{"formula": "WMoAc5", "sg": "P4/mmm", "xc": "ML-DFT (r2SCAN)", "electronic DOS at the Fermi energy [per eV per atom]": 0.90}